Compound; Space group; Method; Shear modulus [GPa]
TiC; P63/mmc; ML-r²SCAN; 161